crystal & functional & remark & hole barrier from the first layer into the second [eV] \\
\hline
junction between AlSb and In$_{0.625}$Al$_{0.1875}$Ga$_{0.1875}$As, strained to InP (001) & ML-HSE06 + spin-orbit coupling & this method failed a lab check & 0.54 \\
junction between In$_{0.3125}$Al$_{0.0625}$Ga$_{0.625}$P and In$_x$Ga$_{1-x}$As (x = 0.125), strained to GaP (001) & ML-HSE06 + spin-orbit coupling & this method failed a lab check & -0.65 \\
junction between In$_x$Ga$_{1-x}$P (x = 0.5625) and In$_{0.0625}$Al$_{0.9375}$As$_{0.0625}$P$_{0.9375}$, strained to Si$_{0.625}$Ge$_{0.375}$ (110) & ML-HSE06 + spin-orbit coupling & this method failed a lab check & 0.63 \\
junction between ZnS$_{1-x}$Te$_x$ (x = 0.4375) and In$_{0.125}$Al$_{0.875}$As$_{0.125}$P$_{0.875}$, strained to GaAs (001) & ML-HSE06 + spin-orbit coupling & this method failed a lab check & 0.30 \\
junction between Al$_x$Ga$_{1-x}$Sb (x = 0.0625) and In$_{0.375}$Al$_{0.625}$As$_{0.6875}$Sb$_{0.3125}$, strained to In$_{0.75}$Al$_{0.25}$As (110) & ML-HSE06 + spin-orbit coupling & this method failed a lab check & 0.74 \\
junction between Si$_{1-x}$Ge$_x$ (x = 0.96875) and Al$_x$Ga$_{1-x}$P (x = 0.25), strained to GaAs (001) & ML-HSE06 + spin-orbit coupling & this method failed a lab check & 1.01 \\
junction between Zn$_x$Cd$_{1-x}$Se (x = 0.0625) and CdS$_{1-x}$Se$_x$ (x = 0.75), strained to GaSb (110) & ML-HSE06 + spin-orbit coupling & this method failed a lab check & 0.09 \\
GaP0.5625Sb0.4375/Si0.03125Ge0.96875 on InP(001) & ML-HSE06 + spin-orbit coupling & this method failed a lab check & -0.37 \\
junction between Al$_x$Ga$_{1-x}$P (x = 0.875) and Al$_x$Ga$_{1-x}$As (x = 0.1875), strained to Al$_{0.8125}$Ga$_{0.1875}$P (001) & ML-HSE06 + spin-orbit coupling & this method failed a lab check & -1.13 \\
junction between Al$_{0.8125}$Ga$_{0.1875}$As$_{0.5}$Sb$_{0.5}$ and Al$_x$Ga$_{1-x}$As (x = 0.5), strained to InP (110) & ML-HSE06 + spin-orbit coupling & this method failed a lab check & 0.19 \\
Mg0.0625Zn0.9375O/In0.3125Al0.6875N on GaN(0001) & ML-HSE06 + spin-orbit coupling & this method failed a lab check & 0.08 \\
ZnS0.875Te0.125/Al0.375Ga0.625As0.1875P0.8125 on GaAs(001) & ML-HSE06 + spin-orbit coupling & this method failed a lab check & -0.47 \\
junction between In$_x$Al$_{1-x}$As (x = 0.75) and AlAs$_{1-x}$Sb$_x$ (x = 0.75), strained to InAs$_{0.875}$Sb$_{0.125}$ (001) & ML-HSE06 + spin-orbit coupling & this method failed a lab check & -0.14 \\
junction between GaAs$_{1-x}$Sb$_x$ (x = 0.375) and Hg$_x$Mg$_{1-x}$Se (x = 0.25), strained to In$_{0.125}$Ga$_{0.875}$As (110) & ML-HSE06 + spin-orbit coupling & this method failed a lab check & 1.52 \\
junction between GaN and In$_x$Al$_{1-x}$N (x = 0.1875), strained to AlN (10$\bar{1}$0) & ML-HSE06 + spin-orbit coupling & this method failed a lab check & 0.35 \\
junction between Si$_{0.0625}$Ge$_{0.84375}$Sn$_{0.09375}$ and Si$_{1-x}$Ge$_x$ (x = 0.9375), strained to Si$_{0.5}$Ge$_{0.5}$ (001) & ML-HSE06 + spin-orbit coupling & this method failed a lab check & 0.20 \\
junction between CdSe and Al$_x$Ga$_{1-x}$Sb (x = 0.3125), strained to Zn$_{0.5}$Cd$_{0.5}$Te (110) & ML-HSE06 + spin-orbit coupling & this method failed a lab check & -1.34 \\
junction between In$_{0.6875}$Al$_{0.3125}$As$_{0.625}$P$_{0.375}$ and In$_{0.125}$Ga$_{0.875}$As$_{0.25}$P$_{0.75}$, strained to InP (001) & ML-HSE06 + spin-orbit coupling & this method failed a lab check & -0.27 \\
junction between GaAs$_{1-x}$Sb$_x$ (x = 0.6875) and In$_{0.25}$Al$_{0.625}$Ga$_{0.125}$As, strained to InP (001) & ML-HSE06 + spin-orbit coupling & this method failed a lab check & 0.85 \\
junction between AlAs$_{1-x}$Sb$_x$ (x = 0.625) and In$_x$Ga$_{1-x}$P (x = 0.4375), strained to GaAs (001) & ML-HSE06 + spin-orbit coupling & this method failed a lab check & 0.87 \\
junction between In$_x$Ga$_{1-x}$As (x = 0.6875) and In$_x$Ga$_{1-x}$Sb (x = 0.25), strained to InP (001) & ML-HSE06 + spin-orbit coupling & this method failed a lab check & -0.89 \\
junction between In$_{0.125}$Al$_{0.0625}$Ga$_{0.8125}$As$_{0.125}$Sb$_{0.875}$ and In$_{0.4375}$Al$_{0.375}$Ga$_{0.1875}$As$_{0.75}$Sb$_{0.25}$, strained to In$_{0.3125}$Ga$_{0.6875}$Sb (001) & ML-HSE06 + spin-orbit coupling & this method failed a lab check & 0.33 \\
junction between In$_{0.4375}$Al$_{0.1875}$Ga$_{0.375}$P and AlP, strained to InP (001) & ML-HSE06 + spin-orbit coupling & this method failed a lab check & 0.25 \\
junction between CdS$_{1-x}$Te$_x$ (x = 0.125) and Hg$_{0.125}$Mg$_{0.875}$S$_{0.6875}$Te$_{0.3125}$, strained to InP (001) & ML-HSE06 + spin-orbit coupling & this method failed a lab check & -0.12 \\